At the ML-r2SCAN+rVV10 level, the (0001) surface of LiNb2Te4 in P3m1, #156 shows an E_vac − EF of 4.3 eV.
At the ML-DFT-r2SCAN level, NbVAg6F16 in C222, #21 shows a K0 of 32 GPa.
At the ML-DFT-r2SCAN level, a neutral Mn vacancy in MnAl12 in Im-3 (Mn-rich) shows a ΔEf of 2.4 eV.
According to ML-DFT-HSE06, In substituting for Sn in Cu2CdSnSe2S2 in C2, #5 (remark: further charges may be stable) has a (0/-1) CTL above the VBM of 0.0 eV.
At the ML-DFT-r2SCAN level, the C_Hg–Hg_C double antisite in Zr6Hg6C5 in P-6m2, #187 (charge: 0) shows an antisite pair formation energy (nearby sites) of 3.5 eV.
At the ML-DFT-r2SCAN level, the (100) surface of Ba4AlNbO8 in P21/c (from the bulk band edges) shows an ionisation energy of 3.4 eV.
According to ML-r2SCAN+rVV10 with HSE06 band edges, I4/mmm SnF4(001) on R-3c Al2O3(0001) has a VBO (SnF4 − Al2O3) of -4.1 eV.
At the ML-r2SCAN+rVV10 with HSE06 band edges level, La substituting for Hg in HgGa4Sb4Te in R3m, #160 (remark: further charges may be stable) shows a (+1/0) CTL above the VBM of 0.5 eV.